ML-r²SCAN gives a solid solution of oxygen in copper at a temperature of 500 K a ΔG_seg (bulk → GB) of -0.9 eV.

ML-r²SCAN predicts that a solid solution of nickel in rhodium at a temperature of 550 K has a ΔG_seg (bulk → GB) of -0.2 eV.

ML-r²SCAN predicts that a solid solution of nitrogen in copper at a temperature of 850 K has a ΔG_seg (bulk → GB) of -0.6 eV.

ML-r²SCAN gives a solid solution of potassium in platinum at a temperature of 550 K a ΔG_seg (bulk → GB) of -1.3 eV.

ML-r²SCAN gives Ni in Ti at 500 K a ΔG_seg (bulk → GB) of -0.6 eV.

ML-r²SCAN predicts that a solid solution of thallium in silver at a temperature of 400 K has a ΔG_seg (bulk → GB) of -0.3 eV.

ML-r²SCAN predicts that a solid solution of carbon in rhodium at a temperature of 650 K has a ΔG_seg (bulk → GB) of -0.7 eV.

ML-r²SCAN gives B in Au at 550 K a ΔG_seg (bulk → GB) of -0.3 eV.

ML-r²SCAN gives Se in Au at 500 K a ΔG_seg (bulk → GB) of -0.5 eV.

ML-r²SCAN predicts that a solid solution of oxygen in tungsten at a temperature of 500 K has a ΔG_seg (bulk → GB) of -3.2 eV.

ML-r²SCAN predicts that a solid solution of vanadium in palladium at a temperature of 700 K has a ΔG_seg (bulk → GB) of -0.1 eV.

ML-r²SCAN predicts that a solid solution of ruthenium in molybdenum at a temperature of 900 K has a ΔG_seg (bulk → GB) of -0.9 eV.

ML-r²SCAN gives a solid solution of osmium in molybdenum at a temperature of 400 K a ΔG_seg (bulk → GB) of -1.0 eV.

ML-r²SCAN gives a solid solution of fluorine in nickel at a temperature of 650 K a ΔG_seg (bulk → GB) of -1.4 eV.

ML-r²SCAN predicts that a solid solution of indium in ruthenium at a temperature of 600 K has a ΔG_seg (bulk → GB) of -0.7 eV.

ML-r²SCAN gives a solid solution of tin in tungsten at a temperature of 600 K a ΔG_seg (bulk → GB) of -1.5 eV.

ML-r²SCAN predicts that a solid solution of thallium in molybdenum at a temperature of 800 K has a ΔG_seg (bulk → GB) of -1.3 eV.

ML-r²SCAN gives a solid solution of lanthanum in silver at a temperature of 400 K a ΔG_seg (bulk → GB) of -1.0 eV.

ML-r²SCAN predicts that a solid solution of tellurium in rhodium at a temperature of 600 K has a ΔG_seg (bulk → GB) of -0.9 eV.

ML-r²SCAN predicts that a solid solution of chromium in tungsten at a temperature of 700 K has a ΔG_seg (bulk → GB) of -0.6 eV.

ML-r²SCAN predicts that a solid solution of bismuth in titanium at a temperature of 500 K has a ΔG_seg (bulk → GB) of -0.4 eV.

ML-r²SCAN predicts that a solid solution of bromine in aluminum at a temperature of 800 K has a ΔG_seg (bulk → GB) of -1.6 eV.

ML-r²SCAN gives Au in Pd at 850 K a ΔG_seg (bulk → GB) of -0.1 eV.

ML-r²SCAN gives a solid solution of lanthanum in tungsten at a temperature of 650 K a ΔG_seg (bulk → GB) of -2.7 eV.